{"compound": "Ge2Sn", "space_group": "C2/m", "system": "(11-2) facet", "method": "ML-r2SCAN+rVV10", "E_vac − E_F [eV]": 4.6}
{"compound": "Be3Ga4Bi2Te12", "space_group": "C2", "system": "at 300 K", "method": "ML-r2SCAN+rVV10", "monoisotopic lattice thermal conductivity [W m⁻¹ K⁻¹]": 1.6}
{"compound": "Sr3ScP3", "space_group": "P-42m", "system": "(001) facet, from the bulk band edges", "method": "ML-DFT-HSE06", "IP [eV]": 3.4}
{"compound": "crystalline PdRu/Al2O3 gate stack", "method": "ML-DFT-r2SCAN", "remark": "a learned potential made the glass", "work of adhesion W_ad for rigid separation [J m-2]": 1.2}
{"compound": "Au3ScO6", "space_group": "P-1", "system": "fluorine-for-oxygen substitution", "method": "ML-r2SCAN with HSE06 band edges", "remark": "further charges may be stable", "(+1/0) defect level above the top of the valence band [eV]": 1.4}
{"compound": "Sn3TaSe4", "space_group": "I-42m", "method": "ML-r2SCAN+rVV10", "estimated VBM–CBM gap [eV]": 0.0}
{"compound": "RbKPbO3", "space_group": "C2221", "method": "ML-DFT-r2SCAN", "estimated VBM–CBM gap [eV]": 1.8}
{"compound": "Cu(001) in contact with TiSi2(111) (C54 structure)", "method": "ML-r2SCAN+rVV10", "remark": "this method failed a lab check", "work of separation [J m-2]": 2.9}
{"compound": "Cu2CdGeS4", "space_group": "Pc", "system": "temperature: 300", "method": "ML-r2SCAN+rVV10", "lattice contribution to the thermal conductivity at 300 K (directional average, single isotope per element, r2SCAN + BTE) [W m⁻¹ K⁻¹]": 4}
{"compound": "MgRh(CrO4)2", "space_group": "P-31m", "method": "ML-DFT-r2SCAN", "remark": "without LO-TO splitting", "highest phonon wavenumber at q = 0 (without LO–TO splitting) [1/cm]": 889}
{"compound": "Tb3CuSiAu4S9", "space_group": "P63", "system": "copper antisite on the terbium site", "method": "ML-r2SCAN with HSE06 band edges", "remark": "further charges may be stable; 4f levels left out", "(0/-1) defect level above the top of the valence band [eV]": 0.5}
{"compound": "Lu2NI3", "space_group": "P-1", "method": "ML-DFT-r2SCAN", "estimated VBM–CBM gap [eV]": 2.7}
{"compound": "Na2BeTiO4", "space_group": "P21/c", "method": "ML-DFT-r2SCAN", "electron effective mass [mₑ]": 2.7}
{"compound": "melt-quenched amorphous Fe75B9Ta16", "method": "ML-DFT-r2SCAN", "remark": "a learned potential made the glass", "mass per unit volume [g/cm3]": 9.7}
{"compound": "KRu2Sb2", "space_group": "I4/mmm", "system": "(001) facet", "method": "ML-r2SCAN+rVV10", "E_vac − E_F [eV]": 1.8}
{"compound": "Al2SiO5", "space_group": "C2/c", "method": "ML-DFT-r2SCAN", "α_V/3 at 300 K [10⁻⁶/K]": 5}